{"formula": "a-SiO2/a-HfO2 heterostructure with a ternary oxide interlayer of 75 cation% Tm and 25 cation% Ca", "xc": "ML-r²SCAN", "remark": "a learned potential made the glass; this method failed a lab check; the HfO2 is largely crystalline", "Vt shift [V]": -0.433}
{"formula": "tetragonal InPd2Ge2", "sg": "I4/mmm", "xc": "ML-r²SCAN", "shear modulus [GPa]": 18.5}
{"formula": "Sc5Ag4Si6", "sg": "Immm", "case": "(110) surface", "xc": "ML-r²SCAN", "vacuum work function [eV]": 4.13}
{"formula": "trigonal SrV2CoSb2O12", "sg": "P-31c", "xc": "ML-r²SCAN+U", "conduction-band effective mass [m₀]": 3.3}
{"formula": "TiO2(100) (P42/mnm)/6H SiC(0001)B interface", "xc": "ML-r²SCAN+rVV10 with HSE06 band edges", "band offset VBM(TiO2) − VBM(SiC) [eV]": -1.40}
{"formula": "cubic Th2CAs", "sg": "Fd-3m", "xc": "ML-r²SCAN+rVV10", "incompressibility [GPa]": 125}
{"formula": "Y2C/In2AsP(001)", "xc": "ML-r²SCAN", "interface energy E_int [J m-2]": -2.12}
{"formula": "rhombohedral TlSbTe2 (thallium antimony telluride)", "sg": "R-3m", "case": "(10-14) surface plane", "xc": "ML-BEEF-vdW, on RPBE's structures", "ΔE_OOH* (BEEF-vdW) [eV]": 4.07}
{"formula": "orthorhombic Fe2NiSi6", "sg": "Immm", "xc": "ML-r²SCAN", "plasma frequency [eV]": 4.48}
{"formula": "amorphous In46Al42Ga12 oxide", "xc": "ML-r²SCAN+rVV10", "remark": "a learned potential made the glass", "E_form [eV atom⁻¹]": -2.39}
{"formula": "Zn0.3125Cd0.6875Se/AlAs0.5625Sb0.4375 (substrate: InP(110))", "xc": "ML-HSE06 with spin–orbit coupling", "remark": "this method failed a lab check", "band offset VBM(Zn0.3125Cd0.6875Se) − VBM(AlAs0.5625Sb0.4375) [eV]": -0.91}
{"formula": "Fe(110) in contact with PbF2(111) (fluorite structure)", "xc": "ML-r²SCAN+rVV10", "remark": "this method failed a lab check", "work of separation [J m-2]": 1.00}
{"formula": "Ca2HgGe", "sg": "Fm-3m", "xc": "ML-r²SCAN", "incompressibility [GPa]": 44.5}
{"formula": "Nb3CoCuNi6Ag2", "sg": "P4/mmm", "case": "(111) surface", "xc": "ML-r²SCAN", "γ_surf [J m-2]": 2.09}
{"formula": "(010) monoclinic SrBSiN3 surface", "sg": "Cc", "xc": "ML-r²SCAN", "E_vac − E_VBM [eV]": 4.10}
{"formula": "Ag(001) on V-ended V3Si(001) (A15 structure)", "xc": "ML-r²SCAN+rVV10", "remark": "this method failed a lab check", "work of separation [J m-2]": 2.60}
{"formula": "K2N7I11", "sg": "P1", "xc": "ML-r²SCAN+rVV10", "shear modulus [GPa]": 3.84}
{"formula": "Rh(001) in contact with BaWO4(101) (scheelite structure)", "xc": "ML-r²SCAN+rVV10", "remark": "this method failed a lab check", "work of separation [J m-2]": 0.78}
{"formula": "tetragonal SnClF (tin(II) chloride fluoride)", "sg": "P4/nmm", "xc": "ML-r²SCAN", "high-frequency dielectric constant": 4.43}
{"formula": "triclinic Ca2CrN3", "sg": "P-1", "xc": "ML-HSE06", "high-frequency dielectric constant": 5.86}
{"formula": "(130) orthorhombic Nb3CP surface", "sg": "Cmcm", "xc": "ML-RPBE", "ΔE_H (RPBE) [eV]": -0.83}
{"formula": "trigonal Fe8Co7Sb2Se14", "sg": "P3m1", "xc": "ML-r²SCAN", "incompressibility [GPa]": 37.0}
{"formula": "trigonal Fe2NiPt3", "sg": "P3m1", "xc": "ML-r²SCAN", "plasma frequency [eV]": 6.14}
{"formula": "hexagonal V4P2O15", "sg": "P63/mmc", "xc": "ML-r²SCAN+U", "remark": "without LO-TO splitting", "highest optical phonon frequency at Γ [cm⁻¹]": 1232}
{"formula": "BaGeSi", "sg": "Imma", "xc": "ML-r²SCAN", "incompressibility [GPa]": 48.2}
{"formula": "a-ZrO2/Ga3Be interface, with 2 interfacial O atoms per nm²", "xc": "ML-r²SCAN", "remark": "a learned potential made the glass", "unrelaxed work of adhesion [J m-2]": 2.49}
{"formula": "trigonal YSc2N2", "sg": "P-3m1", "xc": "ML-r²SCAN", "resistivity ρ at 300 K [μΩ cm]": 20.6}
{"formula": "NaAg2IF2", "sg": "Cm", "xc": "ML-r²SCAN", "ΔEf [eV atom⁻¹]": -1.44}
{"formula": "Cu2MgO4", "sg": "Fd-3m", "xc": "ML-HSE06", "estimated bandgap [eV]": 2.00}
{"formula": "Al(100)/CuAu(001) junction, fit 2", "xc": "ML-r²SCAN+rVV10", "remark": "this method failed a lab check", "work of separation [J m-2]": 3.73}
{"formula": "In0.9375Al0.0625As/AlAs0.625Sb0.375 (substrate: InP(001))", "xc": "ML-HSE06 with spin–orbit coupling", "remark": "this method failed a lab check", "band offset CBM(AlAs0.625Sb0.375) − CBM(In0.9375Al0.0625As) [eV]": 0.91}
{"formula": "tetragonal ScGaS2", "sg": "P-4m2", "xc": "ML-HSE06", "ΔEf [eV atom⁻¹]": -1.31}